formula, theory, Gibbs free energy of grain boundary segregation [eV]
Mg impurity in Ru at T = 900 K, ML-r2SCAN, -0.56
Bi impurity in Ru at T = 500 K, ML-r2SCAN, -1.06
Mo impurity in Al at T = 800 K, ML-r2SCAN, -0.33
Ca-doped hcp-Co at 500 K, ML-r2SCAN, -1.39